1. VS2 contact to 1L-α-In2Se3 (octahedral In down): ML-r2SCAN+rVV10 unrelaxed work of separation 0.25 J/m²